Approximate values from a learned model for known or invented materials:

1. CuAuAl2S4 (I-42m): ML-r2SCAN predicted slope of the minimum direct gap vs. ln(V/V_0) -4.64 eV
2. dysprosium arsenate (P-6c2): ML-r2SCAN (remark: 4f levels left out) predicted slope of the minimum direct gap vs. ln(V/V_0) -4.33 eV